Machine-learning estimates, not calculations

* ThNi2 (0001) on Rb2O (111): ML-estimated r2SCAN+rVV10 (remark: this method failed a lab check: work of separation) work of separation W_sep 0.65 J m-2
* CaAg (010) on Fe (110): ML-estimated r2SCAN+rVV10 work of separation W_sep 2.26 J m-2